| compound | symmetry | case | method | work function Φ [eV] |
|---|---|---|---|---|
| HfSc2Te3Se | C2/m | (010) surface | ML-r2SCAN+rVV10 | 4.03 |
| (01-15)-oriented Ti4In2CN surface | P-3m1 | - | ML-r²SCAN | 3.85 |